Estimated by a model fitted to DFT

Sc (0001) on Nb2C (01−12) (anti-CdI2 type) was studied in ML-r2SCAN+rVV10 (remark: this method has passed no lab check, and failed one on pairs that react), where its W_sep equals 3.31 J/m^2.
tetragonal CuInS2 (110) on top of cubic Li2Te (110) was studied in ML-r2SCAN+rVV10, where its W_sep equals 0.49 J/m^2.
Within ML-r2SCAN+rVV10, cubic ThO2 (110) on top of tetragonal LaOBr (001) is found to have a W_sep of 0.38 J/m^2.
tetragonal Ta2Ni (101) on top of orthorhombic Cr3C (001) was studied in ML-r2SCAN+rVV10, where its W_sep equals 5.56 J/m^2.
Within ML-r2SCAN+rVV10, hexagonal LiPd (0001) on top of monoclinic GdTaO4 (001) (remark: this method failed a lab check: work of separation) is found to have a W_sep of 1.91 J/m^2.
Pb(001) on Al-ended Ti3AlC2(0001) (312 MAX structure) was studied in ML-r2SCAN+rVV10 (remark: this method has passed no lab check, and failed one on pairs that react), where its W_sep equals 1.23 J/m^2.
Im-3m Fe(100) on Pm-3m VIr3(100) was studied in ML-r2SCAN+rVV10, where its W_sep equals 5.39 J/m^2.
P3121 AlPO4(0001) on P3121 GaPO4(0001) was studied in ML-r2SCAN+rVV10, where its W_sep equals 3.77 J/m^2.
Within ML-r2SCAN+rVV10, orthorhombic PdGe (111) on top of orthorhombic MgB4 (001) (remark: this method failed a lab check: work of separation) is found to have a W_sep of 2.72 J/m^2.
Within ML-r2SCAN+rVV10, Mo (110) on Re-terminated ReB2 (0001) (rhenium diboride type) (remark: this method has passed no lab check, and failed one on pairs that react) is found to have a W_sep of 6.46 J/m^2.
Within ML-r2SCAN+rVV10, orthorhombic Nb2B3 (010) on top of hexagonal SrAs (10-10) (remark: this method failed a lab check: work of separation) is found to have a W_sep of 1.96 J/m^2.
Within ML-r2SCAN+rVV10, R-3m Sr2NBr(10-14) on Pnma SnSe(100) is found to have a W_sep of 0.6 J/m^2.